## Sc3Nb2Si3 in P63/mcm
ML-r²SCAN results
cohesion energy: 5.65 eV per atom

## ClLaLiO5TiY in P-1
ML-r2SCAN+rVV10 results
cohesion energy: 6.45 eV per atom